Calculated results with some random noise added

crystal & case & method & reaction energy gain for La_Hf(-1) + Ta_Hf(+1) → La_Hf–Ta_Hf(0) [eV] \\
\hline
ferroelectric orthorhombic HfO2 & La at a Hf site next to a Ta_Hf substitution & approximate HSE06 & 0.76 \\